Approximate values from a learned model

ML-r2SCAN+rVV10 gives Pr(HCO2)3 (space group R3m, no. 160) a heat of formation of -1.56 eV/atom.
ML-r2SCAN predicts that Sn3La5N (space group P6_3/mcm, no. 193) has a heat of formation of -1.09 eV/atom.